Estimates, from a fitted model

ML-estimated nanoindentation hardness [gigapascals]
Ti₀.₄₄Zr₀.₅₆C is 26.1
GdBeCuS3 is 3.39
Mn₂CoB₂ is 13.3
LuMnGa₄ is 4.12
Co₂C₃ is 18.8
IrAsRh (No. 129) is 5.6
EuMgGe is 3.36
ZrCo₂Mg is 6.5
Mn3SiC (I4/mcm) is 10.2
Fe₂TiO₄F₂ is 6.0
Cu₃Te₂F₂ is 1.82
PrMn4Sn is 4.84
Ta₀.₁Cr₀.₇₇₉Nb₀.₀₄₁Ga₁.₀₈ is 5.3
Cu2ZnSn0.19Ge0.81S4 is 3.82
Au3Hf6N7Ta is 12.1
Zr₀.₉₉Au₀.₀₁Br₃.₂₃ is 1.25